# Values estimated by a neural network for real and hypothetical materials (not calculations)

ML-r2SCAN+U predicts that Sr3Mn4SnF16 (space group C2/c) (at 300 K) has an isotopically pure lattice thermal conductivity of 1.20 W/m-K.

ML-r2SCAN+U predicts that triclinic SrMnSeO6 (space group P1) has an electron band mass of 6.1 mₑ.

ML-DFT (r2SCAN) gives the (01-18) surface of MgMoN2 (space group R-3m) a surface energy per unit area of 1.35 J/m².

ML-DFT (r2SCAN) gives monoclinic Zr6ScZnAu (space group C2/m) a shear modulus of 41.8 GPa.